Estimates for ideal, clean interfaces

Task: estimate the estimated r2SCAN+rVV10 result for Be(10-11)/B6P(01-12) (remark: this method failed a lab check: work of separation).
Answer: work of separation W_sep 2.97 J/m2

Q: What does estimated r2SCAN+rVV10 give for Ni3P(100)/HfMo2(110)?
A: The work of separation W_sep is 4.71 J/m2.

Task: estimate the estimated r2SCAN+rVV10 result for TiB(001)/HfW2(110).
Answer: work of separation W_sep 5.14 J/m2

Q: What does estimated r2SCAN+rVV10 give for ScPt3(111)/LaCu2(10-10)?
A: The work of separation W_sep is 3.29 J/m2.

Task: estimate the estimated r2SCAN+rVV10 result for RhSi(100)/Sn(100).
Answer: work of separation W_sep 1.53 J/m2

Q: What does estimated r2SCAN+rVV10 give for Fd-3m LaMg2(111) on Pm-3m MgAg(100)?
A: The work of separation W_sep is 2.05 J/m2.

Task: estimate the estimated r2SCAN+rVV10 result for FeSi2(201)/ScVO4(110).
Answer: work of separation W_sep 1.14 J/m2

Q: What does estimated r2SCAN+rVV10 give for La(001) on top of CrB-type NbB(010) (remark: this method has passed no lab check, and failed one on pairs that react)?
A: The work of separation W_sep is 2.85 J/m2.